Estimates, from a fitted model

Columns: ML-estimated lattice constant a [nm]; ML-estimated atomic volume [Å^3]; ML-estimated thermal conductivity [W/(m K)]
GdIn6Ru4 [I-42m] is 0.808 19.3 10
Er2Si3Ir [P63/mmc] is 0.760 18.3 10
Y2MgRu2 [P4/mbm] is 0.755 21 16
Dy3Cd7Sn3 [P63/m] is 0.778 24 18
Ge0.25Si0.75S2 [P3221] is 0.655 23 2.8
Sr2YPr3O8 [P4/mmm] is 0.5274 15.8 1.6
InSiSr [P213] is 0.4878 27 9
Y2Fe16.32Al0.68N3.1 [R-3m] is 0.781 12.4 5.9
NdSc0.54Zr0.36Sb [I4/mmm] is 0.4762 27 6.1
Si2Au [Fm-3m] is 0.4999 17.4 30
Gd6K5AgS27 [P31c] is 0.955 24 1.0
Rb4GeIn6 [P-3] is 1.012 36 0.63
GdGeFeH [P4/nmm] is 0.4093 14.9 3.7
Al0.96Ga0.04Mo4S8 [F-43m] is 0.917 17.7 5.5
CdNiC [P4/nmm] is 0.3639 12.9 24
Pr2CdSe4 [I-43d] is 1.165 27 1.2